Surrogate-model predictions

1. NiAs (10-10)/TaSb2 (001): ML-predicted r²SCAN+rVV10 separation work 2.5 J/m2
2. In(101) on WB(110) (α-MoB structure): ML-predicted r²SCAN+rVV10 (remark: this method has passed no lab check, and failed one on pairs that react) ideal work of separation (W_sep) 1.87 J/m2
3. I-42d AgGaS2(110) on P-3m1 MgCl2(0001): ML-predicted r²SCAN+rVV10 separation work 0.16 J/m2
4. DyNiSb (110)/HfS3 (001): ML-predicted r²SCAN+rVV10 separation work 1.28 J/m2
5. Mg (0001)/Al-terminated Ta2AlC (0001): ML-predicted r²SCAN+rVV10 (remark: this method has passed no lab check, and failed one on pairs that react) ideal work of separation (W_sep) 1.81 J/m2
6. ZrMo2 (111)/GaF3 (01-12): ML-predicted r²SCAN+rVV10 (remark: this method failed a lab check: work of separation) separation work 2.63 J/m2
7. Cd(0001) on Sr-ended SrSnO3(010) (orthorhombic perovskite structure): ML-predicted r²SCAN+rVV10 (remark: this method failed a lab check: a work of adhesion's change between two substrates) ideal work of separation (W_sep) 0.68 J/m2
8. In (001)/MgSe (100): ML-predicted r²SCAN+rVV10 (remark: this method failed a lab check: work of separation) separation work 0.44 J/m2
9. AuSn (10-10)/Lu (10-10): ML-predicted r²SCAN+rVV10 separation work 2.94 J/m2
10. Pd7Se2 (100)/TeO3 (01-12): ML-predicted r²SCAN+rVV10 (remark: this method failed a lab check: work of separation) separation work 2.27 J/m2
11. Hf (0001)/ilmenite-type CaSnO3 (0001): ML-predicted r²SCAN+rVV10 (remark: this method failed a lab check: work of separation) separation work 2.26 J/m2
12. LuRh2 (110)/NbSe2 (0001): ML-predicted r²SCAN+rVV10 separation work 2.12 J/m2
13. Pm-3m CoAl(100) on Pm-3m ScRh3(100): ML-predicted r²SCAN+rVV10 separation work 6.2 J/m2
14. PdCoO2 (0001)/Cu2SnTe3 (121): ML-predicted r²SCAN+rVV10 separation work 2.78 J/m2
15. Ti3B4 (001)/NdB6 (111): ML-predicted r²SCAN+rVV10 separation work 2.57 J/m2
16. Cu2GeTe3 (121)/Si2N2O (100): ML-predicted r²SCAN+rVV10 (remark: this method failed a lab check: work of separation) separation work 1.96 J/m2
17. NiSb2 (010)/HoS (100): ML-predicted r²SCAN+rVV10 separation work 1.17 J/m2
18. ZrB12 (100)/Y2BiO2 (101): ML-predicted r²SCAN+rVV10 separation work 1.81 J/m2
19. SrPd5 (10-10)/LiZn (100): ML-predicted r²SCAN+rVV10 separation work 3.32 J/m2
20. Ti2InN (0001)/IrSi (011): ML-predicted r²SCAN+rVV10 separation work 4.79 J/m2
21. P-3m1 Sc2C(0001) on Fm-3m Ag(110): ML-predicted r²SCAN+rVV10 separation work 2.6 J/m2
22. ScS (100)/YTaO4 (001): ML-predicted r²SCAN+rVV10 (remark: this method failed a lab check: work of separation) separation work 1.63 J/m2
23. Sr3As4 (110)/Pb2ZrTiO6 (110) [perovskite (100)]: ML-predicted r²SCAN+rVV10 separation work 1.02 J/m2
24. InBi (001)/NbIr (110): ML-predicted r²SCAN+rVV10 separation work 2.44 J/m2
25. RuO2 (101)/PtSi (011): ML-predicted r²SCAN+rVV10 separation work 2.34 J/m2
26. YPt3 (110)/CaO (100): ML-predicted r²SCAN+rVV10 (remark: this method failed a lab check: work of separation) separation work 1.43 J/m2
27. Bi2TeO6 (010)/BiGaO3 (001): ML-predicted r²SCAN+rVV10 separation work 1.7 J/m2
28. R-3 SbI3(01-12) on Pbca ZnSb(100): ML-predicted r²SCAN+rVV10 separation work 0.5 J/m2
29. P-6m2 WC(10-10) on Fd-3m Ti2C(100): ML-predicted r²SCAN+rVV10 separation work 4.28 J/m2
30. ScRh3 (110)/IrSi (010): ML-predicted r²SCAN+rVV10 separation work 4.31 J/m2
31. Bi (0001)/CaSnO3 (001): ML-predicted r²SCAN+rVV10 (remark: this method failed a lab check: a work of adhesion's change between two substrates) ideal work of separation (W_sep) 0.47 J/m2
32. Fd-3m Bi2Ir2O7(111) on P-3m1 MgCl2(0001): ML-predicted r²SCAN+rVV10 (remark: this method failed a lab check: work of separation) separation work 0.38 J/m2